Values estimated by a neural network for known or invented materials

We ran an ML model of a learned potential on non-crystalline Ga4Ge14Se74Si8 and found that its density ρ is 3.79 g/cm³.

When a Mo3Sr gate on a-Al2O3 is calculated with ML-r²SCAN (remark: a learned potential made the glass; this method failed a lab check), the Φ_m,eff is 3.30 eV.

When triclinic ordered NaSr2AlP2Se0.5S0.5 (P1) is calculated with ML-r²SCAN, the estimated bandgap energy is 2.03 eV.

We ran an ML model of the study of a defect (r²SCAN, against HSE06's band edges) on the point defect Cu_i in orthorhombic ZrSnO4 (Cmmm) (remark: further charges may be stable) and found that its formation energy of the defect with the Fermi level at mid-gap, under growth conditions that favour it is 1.25 eV.